# Properties predicted by machine learning for real and hypothetical materials

Li3CuF6 [R-3] by ML-DFT-r2SCAN => static dielectric constant 7.7
orthorhombic K3LaAs2 [#72] by ML-HSEsol => static dielectric constant 11.5
rhombohedral Mn2TiSnO6 [#146] by ML-r²SCAN+U and HSE06 => static dielectric constant 22.4
Mg4C3O10 [Pbca] by ML-DFT-r2SCAN => static dielectric constant 6.6
rhombohedral MgIn2Se2Te2 [#166] by ML-r²SCAN and r²SCAN+rVV10 => static dielectric constant 11.2
rhombohedral SrSbO3 [#148] by ML-DFT-r2SCAN => static dielectric constant 25.6
trigonal Ac3Al2VO9 [#164] by ML-r²SCAN, with HSE06's ε∞ => static dielectric constant 24.1
orthorhombic TlPdF6 [#31] by ML-r²SCAN and HSE06 => static dielectric constant 7.3